These calculated values have been blurred a little, so none is exact

The N–vacancy complex (NP–VP) in InP was studied in approximate HSE, where its transition level above valence band (+1/-1) equals 1.53 eV.

The As–Cl complex (AsTe–ClTe) in CdTe was studied in approximate HSE, where its binding energy (positive if they attract) (Fermi level at mid-gap) equals 0.47 eV.

Within approximate r²SCAN, Pd hopping between interstitial positions in β-N<sub>4</sub>Si<sub>3</sub> (neutral) is found to have a migration barrier (along [0 0 1]) of 0.82 eV.

Within approximate r²SCAN, migration of the Mg<sub>Al</sub>–V<sub>Al</sub> pair in AlN (-4 charge state) (remark: The guest and the vacancy have formal charges of one sign, so they may repel, and be kept together only by the definition) is found to have a migration barrier (within the (0 0 1) plane) of 2.26 eV.

Sb hopping between interstitial positions in wurtzite BeO (-1 charge state) was studied in approximate r²SCAN, where its migration barrier (within the (0 0 1) plane) equals 1.37 eV.

The Al–Ge complex (AlZr–GeZr) in m-O<sub>2</sub>Zr was studied in approximate HSE (remark: the host may rearrange around Al_Zr–Ge_Zr(+1)), where its transition level above valence band (+1/0) equals 0.6 eV.

The Ca–N complex (CaLa–NO) in rhombohedral AlLaO<sub>3</sub> was studied in approximate HSE (remark: Ca_La–N_O(+5) may not be converged), where its transition level above valence band (+5/+4) equals 0.04 eV.

Within approximate HSE, the Bi–C complex (Bi<sub>Si</sub>–C<sub>i</sub>) in Si (remark: at or just beyond a band edge in HSE06) is found to have a transition level above valence band (+2/+1) of 0 eV.

Within approximate HSE, the Cd–vacancy complex (CdGa–VGa) in GaP (remark: Cd_Ga–v_Ga can rearrange into a lower defect; v_Ga can rearrange into a lower defect) is found to have a binding energy (positive if they attract) (Cd_Ga(-1) + v_Ga(-2) → Cd_Ga–v_Ga(-3)) of -0.59 eV.

N on C's site next to S on C's site in C (Fd-3m) was studied in approximate HSE, where its binding energy (positive if they attract) (Fermi level at mid-gap) equals 2.49 eV.

Ga-site Mn (MnGa) in GaN was studied in approximate HSE, where its transition level above valence band (+1/0) equals 0.96 eV.

Within approximate r²SCAN, Ti migration by the interstitial mechanism in GeO2 (P42/mnm) (rutile, charge +4) (remark: In r2SCAN a form with the displaced host atom further from the guest, or the host further rearranged, lies up to 0.3 eV below the lowest compact form) is found to have a migration barrier (along [0 0 1]) of 1.41 eV.